A fitted model's guesses for real and hypothetical materials.

Q: What does ML-r²SCAN give for Cu2Ge4Bi2Pd [I4/mmm, tetragonal]?
A: The interband ε2 (0.75 eV) is 83.

Q: What does ML-r²SCAN give for Y2AsZn4Ga3 [P-4m2]?
A: The interband ε2 (0.75 eV) is 41.1.